Machine-learning estimates, not calculations

Within ML-predicted HSE06, the Lu_Hf-Mg_Hf pair in baddeleyite-type HfO2 is found to have a binding energy (positive if they attract) (Lu_Hf(-1) + Mg_Hf(0) → Lu_Hf–Mg_Hf(-1)) of 0.4 eV.

Within ML-HSE06, Al on Si's site next to Cl on C's site in 4H-SiC is found to have an energy gain upon Al_Si(-1) + Cl_C(+3) → Al_Si–Cl_C(+2) of 2.08 eV.